Properties predicted by machine learning for known or invented materials (not calculations)

cubic Ti₃AlInGa₂Au in F-43m
functional: ML-r2SCAN meta-GGA
room-temperature resistivity: 82 μΩ cm

Se5Cd2In5 in C2/m
functional: ML-r2SCAN meta-GGA
room-temperature resistivity: 87 μΩ cm

rhombohedral Hf₄GaB₁₂Mo₃ in R-3m
functional: ML-r2SCAN meta-GGA
room-temperature resistivity: 25 μΩ cm

triclinic YPd₃Au₆Se₃ (yttrium palladium gold selenide) in P1
functional: ML-r2SCAN meta-GGA
room-temperature resistivity: 68 μΩ cm

La2ZnSi in P21/m
functional: ML-r2SCAN meta-GGA
room-temperature resistivity: 139 μΩ cm

Lu3NiC4 in Immm
functional: ML-PBEsol + SOC
room-temperature resistivity: 42 μΩ cm

La2Ru3Rh in P-1
functional: ML-r2SCAN meta-GGA
room-temperature resistivity: 91 μΩ cm

cubic Ti₆MnGe (titanium manganese germanide) in F4₁32
functional: ML-DFT (PBEsol)
room-temperature resistivity: 192 μΩ cm

Ti4Fe7Ge6 in Im-3m
functional: ML-r2SCAN meta-GGA
room-temperature resistivity: 120 μΩ cm

hexagonal Sr₂Cu₂SbAs in P6₃/mmc
functional: ML-DFT (PBEsol)
room-temperature resistivity: 47 μΩ cm

cubic intermetallic CaZr₄Al₂₁Ru₁₂ in Pm-3m
functional: ML-r2SCAN meta-GGA
room-temperature resistivity: 48 μΩ cm

orthorhombic intermetallic CaIrIn₃Ga in Pmma
functional: ML-r2SCAN meta-GGA
room-temperature resistivity: 26 μΩ cm